compound; space group; method; αV/3 at 300 K [10⁻⁶/K]
Ga3W; P422; ML-r2SCAN meta-GGA; 9.8